Machine-learning estimates, not calculations

The F_O-Te_O pair in monoclinic HfO2 (P21/c) was studied in ML-predicted HSE06, where its binding energy, neutral complex from neutral partners equals 0.76 eV.
Within estimated HSE06, the 1NN complex of one Al atom in place of a host Zr atom with Re occupying one Zr site in m-ZrO2 (remark: shallow levels aren't counted) is found to have a transition level below conduction band (+3/+2) of 4.88 eV.
In at a site normally held by Al next to the Li-on-Al substitution in wurtzite AlN was studied in ML-predicted HSE06, where its complex binding energy for total charge -2 equals 0.02 eV.
A Mg_Al substitution next to Si replacing an O atom in θ-Al2O3 was studied in ML-estimated HSE06, where its binding energy when E_F lies at the valence band's top equals 3.89 eV.
Within estimated HSE06, the Sr_Ga-Ga_i pair in wurtzite GaN is found to have a binding energy associated with Sr_Ga(-1) + Ga_i(+3) → Sr_Ga–Ga_i(+2) of 2.83 eV.
Within estimated HSE06, Se on O's site next to interstitial Li in wurtzite BeO is found to have a binding energy (positive if they attract) (Se_O(0) + Li_i(+1) → Se_O–Li_i(+1)) of 0.22 eV.
Within ML-HSE06, the nearest-neighbour configuration of the K_Si substitutional defect and one Be atom in an interstitial position in β-Si3N4 is found to have an energy lowering upon pairing, K_Si(-3) + Be_i(+2) → K_Si–Be_i(-1) of 4.33 eV.
Ge substituting for Si and a single Mn interstitial side by side in c-Si was studied in ML-predicted HSE06, where its binding energy (positive if they attract) (Ge_Si(0) + Mn_i(0) → Ge_Si–Mn_i(0)) equals 0.02 eV.
Within ML-HSE06, F occupying one C site in the first coordination shell of Al on the Si sublattice in 4H-SiC (P63mc) is found to have a binding energy of the pair in charge state +2 of 2.29 eV.
Mg on interstitial sites with charge +2 in ZnTe (zinc-blende) was studied in ML-estimated r2SCAN, where its diffusion barrier equals 0.75 eV.
An extra, interstitial Li atom beside a Mg_Zn substitution in crystalline InGaZnO4, with Ga and Zn ordered in rows was studied in estimated HSE06, where its pair binding energy for a Fermi level at mid-gap equals -0.03 eV.
Within estimated HSE06, a nearest-neighbor pair of Re at a Ga site and F replacing an O atom in beta-Ga2O3 (C2/m) (remark: shallow levels aren't counted) is found to have a position of the +2/+1 level above the VBM of 3.05 eV.